# A fitted model's guesses for real and hypothetical materials (not simulated directly)

Fm-3m Ir(100) on I4/mmm Ba2HfS4(001)
functional: ML-r²SCAN+rVV10 with HSE06 band edges
remark: this method failed a lab check
n-type barrier height: -0.65 eV

hexagonal AlN (11-20) deposited on rock-salt KF (100)
functional: ML-r²SCAN+rVV10 with HSE06 band edges
band offset VBM(AlN) − VBM(KF): 4.77 eV

tetragonal Sr5Au3 (P4/mmm)
functional: ML-r²SCAN+rVV10
shear modulus μ: 14.2 GPa

P-3m1 Ta2C(10-10) on P63mc AlN(0001)A
functional: ML-r²SCAN+rVV10 with HSE06 band edges
remark: this method failed a lab check
n-type barrier height: 2.66 eV